Estimates for ideal, clean interfaces

Ac(110)/TiRe(100) by estimated r2SCAN+rVV10 → work of interfacial separation 3.18 J m-2